Learned estimates of DFT results for real and hypothetical materials

When Y4CoSnBi (space group Cmcm) is calculated with ML-r2SCAN, the reflectance (550 nm) is 43.5 %. When Bi4Sb2O11 (space group P-1) is calculated with ML-r2SCAN with spin–orbit coupling, the valence spin splitting is 0.00 meV. When C on O's site in MnO2 (space group Pa-3) is calculated with ML-r2SCAN+rVV10 with HSE06 band edges (remark: further charges may be stable), the transition level below conduction band (0/-1) is 0.58 eV. When ScHf2In3 (space group P4/mmm, no. 123) is calculated with ML-r2SCAN, the interband ε2 (3 eV) is 15.9. When Fe3PtO (space group Pm-3m, no. 221) is calculated with ML-r2SCAN, the lead of parallel spins over the best other order is 70 meV per magnetic atom. When LaRh4Cu (space group I4/mmm) is calculated with ML-r2SCAN, the cohesive energy with spin-orbit coupling is 5.11 eV/atom. When Sm3In5RuO14 (space group P2_1, no. 4) is calculated with ML-r2SCAN (remark: 4f levels left out), the predicted gap slope with log volume is 0.37 eV. When Ba4HfP4 (space group P4_2/nmc, no. 137) is calculated with ML-r2SCAN+rVV10 and r2SCAN, the electron polaron mass is 0.79 m_e. We ran ML-r2SCAN+rVV10 on LaAgTe (space group P4/nmm, no. 129) and found that its permittivity at 633 nm (ε2) is 8.0. When LaAu4Si2 (space group Cmmm) is calculated with ML-r2SCAN, the absorption of a small sphere in water (700 to 1350 nm) is 6.54 μm²/μm³. We ran ML-r2SCAN+rVV10 on cubic InP(100)/tetragonal La2O2Te(101), fit 2 and found that its interface dipole is 2.37 eV. We ran ML-r2SCAN+rVV10 on La6As5Se (space group C2/m, no. 12) and found that its elastic constant (C33) is 116 GPa.